Surrogate-model predictions

Crystal; Symmetry; System; Method; Remark; Result
α-Al2O3; -; interstitial C next to interstitial H; ML-HSE06; shallow levels aren't counted; position of the +3/+2 level above the VBM 2.09 eV
wurtzite GaN; P63mc; Hf on the Ga site beside a Be atom occupying a Ga site; ML-estimated HSE06; -; binding energy (positive if they attract) (between neutral defects) 3.38 eV
AlN; -; hydrogen interstitial paired with the vanadium interstitial; surrogate HSE06; shallow levels aren't counted; trap level Et − Ev (+/0) 3.63 eV
β-Ga2O3; -; Y atom occupying a Ga site beside C substituting for O; ML-HSE06; shallow levels aren't counted; location of ε(+3/+2) above the valence band edge 2.27 eV
silicon; -; Cr_i defect in the first coordination shell of an interstitial Co atom; surrogate HSE06; -; complex binding energy, Co_i(0) + Cr_i(0) → Co_i–Cr_i(0) 0.58 eV
α-quartz SiO2; P3221; nearest-neighbor pair of a Cr atom at an interstitial site and substitutional Si on the O sublattice; surrogate HSE06; -; binding energy (positive if they attract) (Si_O(-2) + Cr_i(0) → Si_O–Cr_i(-2)) 1.92 eV
rock-salt MgO; -; +5 state of interstitial As; ML-predicted r2SCAN; -; migration barrier 3.17 eV
zinc-blende ZnTe; -; nearest-neighbor pair of a carbon atom at an interstitial site and a N_Te substitution; ML-HSE06; -; binding energy (positive if they attract) (N_Te(-1) + C_i(-1) → N_Te–C_i(-2)) 0.52 eV
bulk 2H-WS2; -; nearest-neighbour pair of one Zn atom in place of a host W atom and the Sn-on-W substitution; ML-predicted HSE06; -; binding energy for E_F pinned at the conduction band's bottom -1.77 eV
HfSiO4; I41/amd; complex of Si at a Hf site and substitutional Zr on the Si sublattice; surrogate HSE06; shallow levels aren't counted; thermodynamic -2/-4 level above the valence band 6.9 eV
hexagonal GeO2; -; nearest-neighbour pair of Lu substituting for Ge and substitutional Al on the Ge site; ML-predicted HSE06; -; binding energy of the complex formed via Al_Ge(-1) + Lu_Ge(-1) → Al_Ge–Lu_Ge(-2) -0.82 eV
zinc-blende GaSb; -; V_Sb defect and Y at a site normally held by Ga side by side; surrogate HSE06; -; energy gain upon Y_Ga(0) + v_Sb(-1) → Y_Ga–v_Sb(-1) 0.82 eV
rutile SnO2; P42/mnm; silicon in place of one tin atom beside rhenium replacing a tin atom; surrogate HSE06; shallow levels aren't counted; +3/+2 ionization level above the VBM 1.83 eV
zinc-blende InP; F-43m; Al atom occupying an In site next to Si substituting for P; ML-estimated HSE06; -; binding energy (positive if they attract) (Fermi level at the valence band's top) 0.06 eV
bulk 2H-WSe2; -; Ag substituting for W adjacent to Ti occupying one W site; ML-HSE06; -; binding energy evaluated at mid-gap 0.35 eV
monoclinic ZrO2; -; Sr at a site normally held by Zr in the first coordination shell of one P atom in place of a host O atom; estimated HSE06; -; binding energy associated with P_O(+2) + Sr_Zr(-2) → P_O–Sr_Zr(0) 1.46 eV